Output of a DFT surrogate for real and hypothetical materials (not calculations)

- TaAg4SbTe6 (space group I-4): ML-HSE06 with spin-orbit coupling predicted E_g 0.85 eV
- RuInP2S6 (space group Cc): ML-DFT-HSE06 predicted E_g 1.72 eV
- Ta6W5Ir (space group Immm): ML-DFT-HSE06 predicted E_g 0.00 eV
- C5H10Cl4N3O2P3 (space group P-1): ML-DFT-HSE06 predicted E_g 5.91 eV
- KNbSi3Ge2O13 (space group P21/c): ML-GW (G0W0 from r2SCAN) predicted E_g 7.00 eV
- gallium protactinium oxide GaPaO3 (space group C2/m): ML-DFT-HSE06 predicted E_g 2.27 eV
- titanium fluoride Ti8F15 (space group Imm2): ML-DFT-HSE06 predicted E_g 1.06 eV
- Sn2TeAt2 (space group R-3m): ML-DFT-HSE06 predicted E_g 1.02 eV
- ThYF5 (space group C2/c): ML-DFT-HSE06 predicted E_g 1.37 eV
- thallium lithium tin sulfide Tl2Li2SnS4 (space group Ibam): ML-DFT-HSE06 predicted E_g 2.39 eV
- LaTaBiTeF16 (space group P21/m): ML-DFT-HSE06 predicted E_g 1.44 eV
- K2Cu6Te10Se15 (space group Pm): ML-DFT-HSE06 predicted E_g 0.88 eV